ML estimates for possibly hypothetical materials

With ML-HSE06 with spin–orbit coupling, we obtain for the Al<sub>x</sub>Ga<sub>1−x</sub>N (x = 0.625)/In<sub>0.125</sub>Al<sub>0.75</sub>Ga<sub>0.125</sub>N interface grown on Al<sub>0.3125</sub>Ga<sub>0.6875</sub>N(0001) (remark: this method failed a lab check) an electron barrier from the first layer into the second of -0.3 eV.
With ML-HSE06 with spin–orbit coupling, we obtain for the In<sub>x</sub>Al<sub>1−x</sub>As (x = 0.4375)/Al<sub>0.375</sub>Ga<sub>0.625</sub>As<sub>0.625</sub>P<sub>0.375</sub> interface grown on GaP<sub>0.25</sub>Sb<sub>0.75</sub>(001) (remark: this method failed a lab check) an electron barrier from the first layer into the second of 0.0 eV.
Calculations on the In<sub>0.625</sub>Ga<sub>0.375</sub>As<sub>0.9375</sub>P<sub>0.0625</sub>/AlAs<sub>1−x</sub>Sb<sub>x</sub> (x = 0.875) interface grown on GaSb(001) with ML-HSE06 with spin–orbit coupling (remark: this method failed a lab check) yield an electron barrier from the first layer into the second of 1.3 eV.
Calculations on the In<sub>0.8125</sub>Al<sub>0.1875</sub>As<sub>0.0625</sub>P<sub>0.9375</sub>/GaAs<sub>1−x</sub>Sb<sub>x</sub> (x = 0.6875) interface grown on GaAs(110) with ML-HSE06 with spin–orbit coupling (remark: this method failed a lab check) yield an electron barrier from the first layer into the second of 0.0 eV.
Calculations on the Zn<sub>0.25</sub>Cd<sub>0.5</sub>Mg<sub>0.25</sub>S/GaAs interface grown on GaP<sub>0.875</sub>Sb<sub>0.125</sub>(001) with ML-HSE06 with spin–orbit coupling (remark: this method failed a lab check) yield an electron barrier from the first layer into the second of 0.3 eV.
Calculations on the InAs/GaAs interface grown on AlP<sub>0.1875</sub>Sb<sub>0.8125</sub>(001) with ML-HSE06 with spin–orbit coupling (remark: this method failed a lab check) yield an electron barrier from the first layer into the second of 0.3 eV.
Calculations on the In<sub>0.5625</sub>Ga<sub>0.4375</sub>As<sub>0.3125</sub>P<sub>0.6875</sub>/AlAs<sub>1−x</sub>Sb<sub>x</sub> (x = 0.0625) interface grown on InAs<sub>0.875</sub>Sb<sub>0.125</sub>(001) with ML-HSE06 with spin–orbit coupling (remark: this method failed a lab check) yield an electron barrier from the first layer into the second of 0.5 eV.
With ML-HSE06 with spin–orbit coupling, we obtain for the AlAs<sub>1−x</sub>P<sub>x</sub> (x = 0.125)/In<sub>0.25</sub>Ga<sub>0.75</sub>As<sub>0.625</sub>P<sub>0.375</sub> interface grown on GaAs(001) (remark: this method failed a lab check) an electron barrier from the first layer into the second of -0.1 eV.
Calculations on InAs0.125P0.875/In0.5625Al0.0625Ga0.375As0.5625P0.4375 on InP(001) with ML-HSE06 with spin–orbit coupling (remark: this method failed a lab check) yield an electron barrier from the first layer into the second of 0.0 eV.
Calculations on the Al<sub>0.875</sub>Ga<sub>0.125</sub>As<sub>0.0625</sub>Sb<sub>0.9375</sub>/GaSb interface grown on InAs(001) with ML-HSE06 with spin–orbit coupling (remark: this method failed a lab check) yield an electron barrier from the first layer into the second of -0.4 eV.
Calculations on the In<sub>0.375</sub>Al<sub>0.5625</sub>Ga<sub>0.0625</sub>As<sub>0.25</sub>Sb<sub>0.75</sub>/In<sub>x</sub>Al<sub>1−x</sub>Sb (x = 0.25) interface grown on GaSb(001) with ML-HSE06 with spin–orbit coupling (remark: this method failed a lab check) yield an electron barrier from the first layer into the second of 0.2 eV.
With ML-HSE06 with spin–orbit coupling, we obtain for the AlAs<sub>1−x</sub>Sb<sub>x</sub> (x = 0.25)/Al<sub>0.25</sub>Ga<sub>0.75</sub>As<sub>0.5625</sub>Sb<sub>0.4375</sub> interface grown on GaAs(001) (remark: this method failed a lab check) an electron barrier from the first layer into the second of 0.3 eV.
Calculations on Si0.5Ge0.5/In0.3125Ga0.6875As0.9375P0.0625 on Ge(110) with ML-HSE06 with spin–orbit coupling (remark: this method failed a lab check) yield an electron barrier from the first layer into the second of -0.1 eV.
With ML-HSE06 with spin–orbit coupling, we obtain for the GaAs<sub>1−x</sub>Sb<sub>x</sub> (x = 0.8125)/Hg<sub>0.4375</sub>Cd<sub>0.0625</sub>Mg<sub>0.5</sub>S<sub>0.8125</sub>Se<sub>0.125</sub>Te<sub>0.0625</sub> interface grown on InAs(001) (remark: this method failed a lab check) an electron barrier from the first layer into the second of -0.4 eV.
With ML-HSE06 with spin–orbit coupling, we obtain for the In<sub>0.5</sub>Ga<sub>0.5</sub>As<sub>0.0625</sub>Sb<sub>0.9375</sub>/In<sub>x</sub>Al<sub>1−x</sub>Sb (x = 0.125) interface grown on InP<sub>0.5625</sub>Sb<sub>0.4375</sub>(110) (remark: this method failed a lab check) an electron barrier from the first layer into the second of 0.7 eV.
With ML-HSE06 with spin–orbit coupling, we obtain for the In<sub>x</sub>Ga<sub>1−x</sub>As (x = 0.9375)/In<sub>0.125</sub>Al<sub>0.75</sub>Ga<sub>0.125</sub>As<sub>0.5</sub>Sb<sub>0.5</sub> interface grown on ZnTe(001) (remark: this method failed a lab check) an electron barrier from the first layer into the second of 1.2 eV.